orthorhombic YPt4N6 (space group Cmcm)
functional: ML-r2SCAN
reflectance (450 nm): 38.8 %